About these data: all values are estimated by a machine-learned model of the named method and are neither calculated nor measured. Some random noise has been added.

The estimated DFT-HSE06 binding energy (positive if they attract) (between neutral defects) for the Cd–P complex (Cd_{C}–P_{C}) in diamond (C) is 2.9 eV.
What does estimated DFT-HSE06 give for the interstitial-to-cluster binding energy of the Ti interstitial held at a vacancy whose nearest neighbours include two Si in diamond-cubic Ge (remark: all defects neutral)? 3.3 eV.
In this work, the binding energy of the complex (neutral defects, positive if bound) for an arsenic–fluorine defect pair (As_O–F_O) in C-type Y₂O₃ at the estimated DFT-HSE06 level is 3.57 eV.
System: Cu on Al's site next to La on Al's site in theta-Al2O3 (C2/m); functional: estimated DFT-HSE06; binding energy for neutral defects (positive means attraction): 1.12 eV.
With exchange and correlation described by estimated DFT-HSE06, the binding energy (neutral defects, isolated defects minus complex) for a nearest-neighbor $\mathrm{Br_{Si}}$–$\mathrm{Cu_{i}}$ pair in zinc-blende SiGe (an ordered alloy) is 1.19 eV.
The value we adopt for the estimated DFT-r2SCAN relaxed separation work of the Sn(100)/TiN(001) stack with 6.7e14 atoms/cm² of Cl between the layers (remark: not checked against measurements) is 0.24 J/m².
With exchange and correlation described by estimated r²SCAN+rVV10, the work of separation for an interface holding Cl at 1.71 monolayer coverage between Sb(0001) and Nb-terminated NbB2(0001) (remark: this method has passed no lab check, and failed one on pairs that react) is 0.5 J/m².
Within estimated DFT-r2SCAN, the relaxed separation energy per unit area for the Ir(001)/Li2SiO3(100) stack with 1.1e15 N atoms per square centimetre between the layers (remark: not checked against measurements) comes to 0.1 J/m².
With exchange and correlation described by estimated DFT-r2SCAN, the bulk-to-interface transfer energy (dopant energy at the best interface site minus that in the semiconductor) for one Al atom in place of a host Ge atom in the interfacial region of NiB/Ge(110) (remark: an idealized interface) is about -1.58 eV.
Density functional theory with estimated DFT-HSE06 puts the total vacancy-dopant binding energy for a vacancy with one S and three Zn on neighbouring lattice sites in diamond cubic Si (Fd-3m, no. 227) (remark: all defects neutral) at 7.80 eV.
The predicted complex binding energy (energy released on pairing) for neutral pair from neutral constituents for Br on Se's site next to interstitial vanadium in 2H-WSe2 (P63/mmc), using estimated DFT-HSE06, is 0.7 eV.
Here the binding energy (positive if they attract) (between neutral defects) for P on Sr's site next to interstitial Fe in tetragonal SrTiO3 (I4/mcm) is given by estimated DFT-HSE06 as about 2.6 eV.
Estimated DFT-HSE06 | sulfur substituting for antimony paired with the niobium interstitial in zinc-blende GaSb | pair binding energy (isolated defects minus complex) for neutral defects | about 0.91 eV
